Estimated by a model fitted to DFT

compound & symmetry & case & method & remark & result \\
\hline
zinc-blende SiGe & F-43m & single B atom replacing Si paired with the Pd-on-Si substitution at nearest-neighbour distance, an ordered alloy & ML-estimated HSE06 & - & binding energy (positive if they attract) (B_Si(-1) + Pd_Si(0) → B_Si–Pd_Si(-1)) 0.09 eV \\
monoclinic ZrO2 & - & nearest-neighbor pair of a vacant zirconium site and a Te_O substitution & surrogate HSE06 & shallow levels aren't counted & E(+4/+2) − E_VBM 1.44 eV \\
Si & - & interstitially diffusing Cl, q = -1, diamond-cubic & estimated r2SCAN & - & rate-limiting migration barrier 1.14 eV \\
cubic Y2O3 & Ia-3 & 1NN complex of one Na atom in an interstitial position with one Sb atom in place of a host Y atom & ML-HSE06 & shallow levels aren't counted & (-1/-2) level measured from the valence band maximum 5.27 eV \\
bixbyite In2O3 & Ia-3 & Ca_In-Zn_In complex & estimated HSE06 & - & binding energy of the complex formed via Ca_In(-1) + Zn_In(-1) → Ca_In–Zn_In(-2) -0.33 eV \\
monoclinic HfO2 & - & substitutional Si on the Hf sublattice beside substitutional B on the Hf sublattice & ML-estimated HSE06 & shallow levels aren't counted & +2/+1 level, VBM-referenced 0.5 eV \\
α-quartz SiO2 & - & Si monovacancy with Sn occupying one Si site as its nearest neighbour & ML-predicted HSE06 & - & binding energy of the pair in charge state -1 2.68 eV \\
hexagonal GaN & - & F_i-Li_i complex & estimated HSE06 & shallow levels aren't counted & energy of the +2/0 transition above the valence band top 0.28 eV \\
β-Si3N4 & - & Ga on N's site next to Nb on Si's site & surrogate HSE06 & - & complex binding energy for total charge +2 0.71 eV \\
zinc-blende GaAs & - & nearest-neighbor pair of W on the Ga site and P substituting for As & ML-HSE06 & - & complex binding energy with E_F at mid-gap 0.2 eV \\
θ-Al2O3 & - & La_Al-La_Al pair & ML-HSE06 & shallow levels aren't counted & +1/0 charge-state transition energy above the VBM 0.78 eV \\
zinc-blende InP & F-43m & Fe on In's site next to interstitial N & estimated HSE06 & shallow levels aren't counted & CBM-referenced depth of ε(+1/0) 1.2 eV \\
litharge-type SnO & - & single S atom replacing O and La substituting for Sn on neighbouring sites & ML-predicted HSE06 & - & complex binding energy, La_Sn(-1) + S_O(0) → La_Sn–S_O(-1) 0.01 eV \\
SiC & P63mc & Cu_Si + V_Si complex in charge state +2, 4H & ML-estimated HSE06 & - & migration barrier 4.41 eV \\
Sc2O3 & - & interstitial Co atom in the +2 charge state, bixbyite & ML-r2SCAN & - & energy barrier for diffusion (excluding formation) 1.3 eV \\
cubic diamond (C) & - & Si_C substitutional defect as a nearest neighbour of a single Se atom replacing C & ML-HSE06 & - & fixed-charge binding energy for Se_C(0) + Si_C(0) → Se_C–Si_C(0) -0.66 eV \\